Machine-learning estimates, not calculations

1. film of Fe3O4(110) on MgB7(010): ML-estimated r2SCAN+rVV10 (remark: this method failed a lab check: work of separation) separation work 2.45 J/m²
2. film of Ta2Ni(101) on Ni3Sn4(001): ML-estimated r2SCAN+rVV10 separation work 3.5 J/m²
3. film of Sc3InN(100) on ZnIn2Te4(100): ML-estimated r2SCAN+rVV10 (remark: this method failed a lab check: work of separation) separation work 1.8 J/m²
4. film of Cu2ZnGeTe4(001) on Li3NbO4(100): ML-estimated r2SCAN+rVV10 separation work 0.57 J/m²
5. film of LiGa(111) on Sb2Te2Se(0001): ML-estimated r2SCAN+rVV10 (remark: this method failed a lab check: work of separation) separation work 0.54 J/m²
6. film of Hf5Ge3(10-10) on TaMoN(001): ML-estimated r2SCAN+rVV10 separation work 3.13 J/m²
7. Al3Sc(111)/delafossite-type PdCoO2(01−12) interface: ML-estimated r2SCAN+rVV10 (remark: this method has passed no lab check, and failed one on pairs that react) ideal work of separation (W_sep) 2.98 J/m²
8. film of CuSe2(101) on TiC(100): ML-estimated r2SCAN+rVV10 separation work 0.94 J/m²
9. film of AlP(110) on K2SiF6(110): ML-estimated r2SCAN+rVV10 separation work 0.54 J/m²
10. film of Y5Ge3(10-10) on HgCdO2(100): ML-estimated r2SCAN+rVV10 (remark: this method failed a lab check: work of separation) separation work 4.01 J/m²
11. I4/mmm TiAl3(112) on P4/nmm InBi(102): ML-estimated r2SCAN+rVV10 separation work 1.16 J/m²
12. film of Cu3TaS4(100) on Cu3VS4(100): ML-estimated r2SCAN+rVV10 separation work 1.35 J/m²
13. film of KMgH3(110) on AlP(100): ML-estimated r2SCAN+rVV10 separation work 1.15 J/m²
14. Fd-3m HfMo2(111) on Pm-3m PrMg(100): ML-estimated r2SCAN+rVV10 separation work 3.31 J/m²
15. film of AlTi4N3(0001) on TlInSe2(211): ML-estimated r2SCAN+rVV10 (remark: this method failed a lab check: work of separation) separation work 2.78 J/m²
16. film of Pt3Si(11-1) on YScO3(110): ML-estimated r2SCAN+rVV10 (remark: this method failed a lab check: work of separation) separation work 1.96 J/m²
17. film of Al(110) on BaZnOS(011): ML-estimated r2SCAN+rVV10 (remark: this method failed a lab check: work of separation) separation work 0.96 J/m²
18. Fm-3m SrO(100) on Fm-3m CrN(100): ML-estimated r2SCAN+rVV10 separation work 1.09 J/m²
19. film of CuInTe2(001) on BaO(100): ML-estimated r2SCAN+rVV10 separation work 0.45 J/m²
20. P-4m2 InGaP2(100) [zincblende (110)] on P-3m1 CaMg2Sb2(0001): ML-estimated r2SCAN+rVV10 separation work 0.89 J/m²
21. Bi(0001)/rock salt-type HfC(001) interface: ML-estimated r2SCAN+rVV10 (remark: this method has passed no lab check, and failed one on pairs that react) ideal work of separation (W_sep) 0.75 J/m²
22. film of MgGeO3(11-1) on HgF2(111): ML-estimated r2SCAN+rVV10 separation work 1.29 J/m²
23. film of LaLuO3(100) on monoclinic Al2O3(100): ML-estimated r2SCAN+rVV10 separation work 1.32 J/m²
24. film of Mo(111) on Sr2NI(10-14): ML-estimated r2SCAN+rVV10 (remark: this method failed a lab check: work of separation) separation work 1.65 J/m²
25. film of NbSe2(0001) on ZrSe3(001): ML-estimated r2SCAN+rVV10 (remark: this method failed a lab check: work of separation) separation work 0.31 J/m²
26. film of ferroelectric orthorhombic HfO2(110) on CdZnTe2(112) [zincblende (110)]: ML-estimated r2SCAN+rVV10 separation work 0.61 J/m²
27. film of Ru(0001) on PaAs2(001): ML-estimated r2SCAN+rVV10 separation work 3.29 J/m²
28. film of SrS(100) on BeF2(01-11): ML-estimated r2SCAN+rVV10 separation work 0.86 J/m²
29. Pnma CoB(001) on P3121 BeF2(10-10): ML-estimated r2SCAN+rVV10 (remark: this method failed a lab check: work of separation) separation work 0.9 J/m²
30. film of Nb2Se3(10-1) on NdSb(100): ML-estimated r2SCAN+rVV10 separation work 0.66 J/m²
31. film of Hf3Si2(110) on Pd(111): ML-estimated r2SCAN+rVV10 separation work 5.42 J/m²
32. film of cubic CdSe(100) on K2MgH4(001): ML-estimated r2SCAN+rVV10 separation work 0.52 J/m²